A fitted model's guesses for real and hypothetical materials (not simulated directly)

With ML-r²SCAN+rVV10, we obtain for tetragonal Mg<sub>2</sub>BeCaTe<sub>4</sub> (space group I-42m, #121) a G of 10.4 GPa. Calculations on rhombohedral DyEr<sub>2</sub>Tl<sub>3</sub>Se<sub>6</sub> (space group R-3m, #166) with ML-HSE06 yield an optical dielectric constant of 7.31. With ML-HSE06, we obtain for hexagonal LuCuO<sub>2</sub> (space group P6<sub>3</sub>/mmc, #194) an optical dielectric constant of 4.23. With ML-r²SCAN+U, we obtain for orthorhombic KPbCr<sub>2</sub>F<sub>9</sub> (space group Pnma, #62) a conduction-band effective mass of 3.7 m_e. With ML-r²SCAN+rVV10, we obtain for tetragonal Na<sub>16</sub>Mn<sub>3</sub>Te<sub>8</sub>(101) (space group I4/mmm, #139) a valence band maximum below the vacuum level of 3.00 eV. With ML-r²SCAN with HSE06 band edges, we obtain for a NbAu<sub>2</sub>/α-Ga<sub>2</sub>O<sub>3</sub>(11-20) Schottky junction (remark: this method failed a lab check) an electron barrier height of 0.66 eV. Calculations on a-Ge<sub>0.55</sub>Se<sub>0.35</sub>In<sub>0.1</sub> with ML-r²SCAN+rVV10 (remark: a learned potential made the glass) yield a gravimetric density of 5.17 g cm⁻³. With ML-r2SCAN, we obtain for tetragonal Hg<sub>2</sub>Sn<sub>9</sub>S<sub>20</sub>(100) (space group I-42m, #121) a valence band maximum below the vacuum level of 6.19 eV. Calculations on a rhombohedral NiS(02-21) contact to cubic ZrO<sub>2</sub>(110) with ML-r²SCAN+rVV10 with HSE06 band edges (remark: this method failed a lab check) yield an electron barrier height of 2.27 eV. With ML-r2SCAN, we obtain for a dilute Ti impurity in cubic Mn (space group Im-3m, #229) an impurity solution energy relative to its pure element of -0.40 eV. Calculations on triclinic La<sub>9</sub>Bi<sub>3</sub>As<sub>3</sub>PO<sub>28</sub> (space group P1, #1) with ML-PBEsol+U yield a low-frequency dielectric constant of 20.0. Calculations on orthorhombic NbPtZnAl (space group Imma, #74) with ML-r2SCAN yield a formation enthalpy of -0.60 eV per atom. Calculations on P63/mcm Ti5Si3(0001) on F-43m InP(110) with ML-r²SCAN+rVV10 (remark: this method failed a lab check) yield an interfacial work of separation of 2.48 J m⁻². With ML-r²SCAN+rVV10, we obtain for PtSnS3 (space group C2/m) (at 300 K) a lattice thermal conductivity κ<sub>l</sub> in the absence of isotopic disorder of 12.9 W/(m·K). Calculations on amorphous Al76Y16Pd8 oxynitride with 50% N with ML-r²SCAN with HSE06's shift (remark: a learned potential made the glass; this method failed a lab check) yield a predicted E<sub>g</sub> (Tauc) of 3.60 eV. With ML-r2SCAN, we obtain for monoclinic Sr<sub>2</sub>AlVO<sub>6</sub>(11-1) (space group Cm, #8) an E<sub>surf</sub> of 1.04 J m⁻².